This document contains no calculations or measurements, only machine-learned estimates of what each named method would give. Some random noise has been added.

What does ML-estimated HSE06 give for the vacancy-dopant cluster binding energy (amount by which the neutral cluster lies below all its isolated neutral parts) of a cluster of two P and two Be substituted next to a vacancy in Ge (Fd-3m)? 4.3 eV.
Note that the ML-estimated HSE06 defect-pair binding energy (all species neutral, positive for attraction) for the 1NN complex of one P atom in place of a host O atom with the Cu-on-Zr substitution in monoclinic ZrO2 is about 3.9 eV.
For the neutral complex binding energy for quartz-type GeO2 in which the O vacancy has captured the Co interstitial, the ML-estimated HSE06 value is about 2.2 eV.
For H on the O sublattice as a nearest neighbour of an extra Hf atom between lattice sites in MgO (remark: all defects neutral), we find the ML-estimated HSE06 binding energy to be 3.6 eV.
For a system consisting of SiGe with the Al interstitial sitting right next to a single Bi atom replacing Si, the ML-estimated HSE06 association energy (energy released on pairing, with all species neutral) is 0.4 eV.
The ML-estimated r2SCAN+rVV10 prediction for the relaxed interfacial work of separation of Co(0001) on molybdenum disilicide-type MoSi2(001) with N at a dose of 3.3e14 cm^-2 between them (remark: this method has passed no lab check, and failed one on pairs that react) is about 3.24 J/m².
The ML-estimated HSE06 number for the total binding energy (neutral cluster relative to all its separate neutral parts, positive if bound) of the Ge2BV complex in silicon is 1.8 eV.
If you need the dopant segregation energy for the Fe_i defect at the boundary between Si(110) and a film of GdSi (remark: an idealized interface), ML-estimated r2SCAN gives -2.7 eV.
The ML-estimated HSE06 number for the pairwise binding energy of the Zr_i defect and a single Mo interstitial side by side in Ge (remark: all defects neutral) is 1.56 eV.
Q: What is the ML-estimated HSE06 interstitial trapping energy for the complex formed when vanadium at an interstitial site joins a vacancy decorated with four Sn on adjacent substitutional sites in silicon (remark: all defects neutral)? A: 1.6 eV.
Checked the ML-estimated HSE06 interstitial-to-cluster binding energy for the Zn3V cluster in Si after capturing Mn at an interstitial site (remark: all defects neutral) and got 2.76 eV.
